Estimates from a network trained on simulations (not calculations)

1. TiThO4 in Cmmm, neutral O vacancy: ML-r2SCAN change in net spin moment caused by a single vacancy 0.037 Bohr magnetons
2. TiGe2 in I4/mmm, neutral titanium-site vacancy: ML-r2SCAN change in net spin moment caused by a single vacancy 0.004 Bohr magnetons
3. HfSc2HgSe6 in R3, neutral selenium-site vacancy: ML-r2SCAN change in net spin moment caused by a single vacancy 0.001 Bohr magnetons
4. AgYCaSe2S in Cmcm, neutral sulfur-site vacancy: ML-r2SCAN+rVV10 change in net spin moment caused by a single vacancy -0.001 Bohr magnetons
5. V2Ni2O7 in C2/c, neutral oxygen-site vacancy: ML-r2SCAN+U change in net spin moment caused by a single vacancy 1.817 Bohr magnetons
6. Bi2NdCuAl2O9 in P-3c1, neutral O vacancy: ML-r2SCAN (remark: 4f moments left out) change in net spin moment caused by a single vacancy 0.001 Bohr magnetons
7. AgCuNa4P2 in C2/m, neutral silver-site vacancy: ML-r2SCAN+rVV10 change in net spin moment caused by a single vacancy 0.961 Bohr magnetons
8. NbSbO5 in Cc, neutral oxygen-site vacancy: ML-r2SCAN change in net spin moment caused by a single vacancy 0.002 Bohr magnetons
9. HfTeSe4 in Cmc21, neutral tellurium-site vacancy: ML-r2SCAN+rVV10 change in net spin moment caused by a single vacancy -0.006 Bohr magnetons
10. PaOGe2 in R-3m, neutral Ge vacancy: ML-r2SCAN change in net spin moment caused by a single vacancy 0.008 Bohr magnetons
11. HfScCuS4 in Imma, neutral scandium-site vacancy: ML-r2SCAN change in net spin moment caused by a single vacancy 0.521 Bohr magnetons
12. ZnNa2B2O5 in C2/c, neutral oxygen-site vacancy: ML-r2SCAN change in net spin moment caused by a single vacancy 0.004 Bohr magnetons
13. AlSc2Te in P63/mmc, neutral aluminum-site vacancy: ML-r2SCAN change in net spin moment caused by a single vacancy 0.003 Bohr magnetons
14. ZnZr6N4 in P-62m, neutral N vacancy: ML-r2SCAN change in net spin moment caused by a single vacancy -0.001 Bohr magnetons
15. MgCuO2 in R-3m, neutral oxygen-site vacancy: ML-r2SCAN change in net spin moment caused by a single vacancy 0.003 Bohr magnetons
16. V2Ca3O3S4 in P63, neutral oxygen-site vacancy: ML-r2SCAN change in net spin moment caused by a single vacancy 1.187 Bohr magnetons
17. LaCa4Te5 in I4/mmm, neutral tellurium-site vacancy: ML-r2SCAN+rVV10 change in net spin moment caused by a single vacancy 0.004 Bohr magnetons
18. NbZrLaO6 in Pna21, neutral oxygen-site vacancy: ML-HSE06 change in net spin moment caused by a single vacancy 0.004 Bohr magnetons
19. Ba3CeMg2Co2Te11 in P-1, neutral Te vacancy: ML-r2SCAN change in net spin moment caused by a single vacancy 0.033 Bohr magnetons
20. LiH5C3N3O in P21/c, neutral oxygen-site vacancy: ML-r2SCAN change in net spin moment caused by a single vacancy 0.005 Bohr magnetons
21. ZrCaN2 in P4/nmm, neutral nitrogen-site vacancy: ML-r2SCAN change in net spin moment caused by a single vacancy -0.003 Bohr magnetons
22. Bi2PtSrBa3 in Immm, neutral bismuth-site vacancy: ML-r2SCAN+rVV10 change in net spin moment caused by a single vacancy 0.003 Bohr magnetons
23. Y2AgSe in Cmcm, neutral Ag vacancy: ML-r2SCAN change in net spin moment caused by a single vacancy 0.003 Bohr magnetons
24. Ti19O30 in P1, neutral O vacancy: ML-r2SCAN+U change in net spin moment caused by a single vacancy 0.008 Bohr magnetons